Values estimated by a neural network for materials that may not exist (not simulated directly):

ML-r2SCAN with hybrid band edges predicts that a-Er2Mg2O5 on Ge (remark: a learned potential made the glass; this method failed a lab check; 4f levels left out) has an electron barrier of 2.5 eV.

ML-r2SCAN+rVV10 gives the (010) surface of RbAgS (Cmcm) a surface energy of 0.3 J/m².

ML-DFT (r2SCAN) gives non-crystalline Nb42Hf41Mo17 (remark: a learned potential made the glass) a density of 11.1 g/cm³.

ML-r2SCAN+rVV10 with HSE06 band edges predicts that the monolayer SnSe/Hf(0001) interface (remark: this method failed a lab check) has an electron barrier of 0.9 eV.

ML-DFT (r2SCAN) predicts that a Mo3Nb electrode on a-SiO2 (remark: a learned potential made the glass; this method failed a lab check) has an effective work function of 4.0 eV.

ML-r2SCAN+rVV10 with HSE06 band edges predicts that BaGeF6(11-20)/Cu2MgSiSe4(110) has a valence offset (film less substrate) of -5.6 eV.

ML-DFT (r2SCAN) gives Nd2Zr3MnIn4Ir6 (F-43m) a plasma frequency of 2.0 eV.

ML-DFT (r2SCAN) gives a (10-1)-oriented surface of yttrium digermanate (P2_1/m) (from the bulk band edges) an ionization potential of 7.5 eV.

ML-r2SCAN+rVV10 with HSE06 band edges predicts that NaI(110)/NaNO3(10-14) has a valence offset (film less substrate) of 2.2 eV.

ML-r2SCAN+rVV10 with HSE06 band edges gives the point defect O_Sb in In2AlSb3 (I-4m2) (remark: further charges may be stable) a transition level above valence band (0/-1) of 0.3 eV.

ML-DFT (r2SCAN) gives HfPb on amorphous HfO2 (remark: a learned potential made the glass; this method failed a lab check) an effective work function of 3.6 eV.

ML-r2SCAN+rVV10 predicts that ordered Hg0.25Zn0.75Te (P-3m1) has a mean lattice thermal conductivity with one isotope of each element at 300 K by the Boltzmann equation in r2SCAN of 2.2 W/(m K).

ML-r2SCAN with hybrid band edges predicts that amorphous P2O5 on monolayer MoTe2 (remark: a learned potential made the glass; this method failed a lab check) has an electron barrier of 2.0 eV.

ML-DFT (r2SCAN) gives BaRh3Si2 (Amm2) an estimated band gap of 0.0 eV.

ML-DFT (r2SCAN) predicts that V12IrSn3 (Pmmm) has a shear modulus of 79 GPa.

an ML model of a learned potential predicts that As24Sb20Te32Se11S13 glass has a density of 5.1 g/cm³.

ML-DFT (r2SCAN) gives K2CdAu4Te4 (Ibam) a static dielectric constant of 13.

ML-r2SCAN+rVV10 predicts that P-62m TaN(11-20) on P4/nmm SrTiN2(001), fit 2 (remark: this method failed a lab check) has a work of separation of 1.0 J/m².

ML-r2SCAN+rVV10 gives CsCeTeS (P-6m2) a formation energy of -1.9 eV per atom.

ML-r2SCAN+rVV10 with HSE06 band edges gives BaCu2S2(001)/GaAs(111)B a valence offset (film less substrate) of -0.3 eV.

ML-r2SCAN+rVV10 with HSE06 band edges predicts that Cc Cu2GeS3(010) on P63/mmc MoSe2(0001), fit 2 has a valence offset (film less substrate) of -0.3 eV.

ML-DFT (r2SCAN) gives ZrTaGa6 (P4/mmm) a plasma frequency of 3.5 eV.

ML-DFT (r2SCAN) predicts that CaAg5In7 (Imm2) has a formation energy of -0.1 eV per atom.

ML-r2SCAN with HSE06's shift predicts that amorphous Hf46Ba38Ti16 oxide (remark: a learned potential made the glass; this method failed a lab check) has an estimated Tauc gap of 4.7 eV.

ML-r2SCAN+rVV10 gives C8H15F3N4O4 (P21) an estimated band gap of 5.0 eV.

ML-G0W0 with spin-orbit coupling predicts that LaYNb2O8 (I41/amd) has an estimated band gap of 6.2 eV.

ML-r2SCAN with HSE06 band edges gives the point defect As_Cd in Al2Cd2GaSi2As7 (Cm) (remark: further charges may be stable) a transition level above valence band (+1/0) of 1.0 eV.

ML-r2SCAN+rVV10 with HSE06 band edges gives Cc Cu2GeSe3(010) on Fd-3m Si(100), fit 4 a valence offset (film less substrate) of 0.2 eV.

ML-DFT (r2SCAN) gives the (10-11) surface of Sc4CrS3 (P63/mmc) a surface energy of 1.1 J/m².

ML-hybrid DFT (HSE06) gives the (100) surface of C19H15N3 (P-1) (from the bulk band edges) an ionization potential of 5.5 eV.

ML-r2SCAN+rVV10 predicts that a (131)-oriented surface of RbTlBi2Te3 (C2/m) has an ionization potential of 4.4 eV.

ML-DFT (r2SCAN) gives IrSn2 on an AlSb(001) substrate an interface energy of 0.6 J/m².